Rough figures, taken from calculations and perturbed at random

[approximate HSE] sapphire (aluminum oxide), C_Al–F_O (remark: C_Al–F_O can rearrange into a lower defect): binding energy of the complex for (C_Al–F_O)[+] formed from C_Al[0] + F_O[+] (> 0 is attractive) = 0.8 eV
[approximate HSE] hafnia (Pca21), C_O–C_O (remark: a level of C_O–C_O may be missing): binding energy of the complex for neutral defects (> 0 is attractive) = 5.42 eV